C24H30N2O6 (P1) / ML-HSE06 / electronic permittivity: 2.63
orthorhombic HfBiSe3 (#62) / ML-r²SCAN (remark: without LO-TO splitting) / highest zone-center phonon frequency: 218 cm-1